Surrogate-model predictions

Task: estimate the estimated r2SCAN+rVV10 result for hexagonal SrAg5 (10-10)/cubic Ni (111).
Answer: separation work 2.39 J/m2